ML estimates for real and hypothetical materials (not simulated directly):

Calculations on one silicon and one lithium atom with their lattice sites swapped in phenakite-type LiGaSiO$_{4}$ (charge: 0) with ML-r2SCAN meta-GGA yield an energy cost of swapping two nearby atoms of 3.92 eV. Calculations on Ta and Sn on each other's sites in TaRh4Sn (F-43m) (charge: 0) with ML-r2SCAN meta-GGA yield an energy cost of swapping two nearby atoms of 0.27 eV.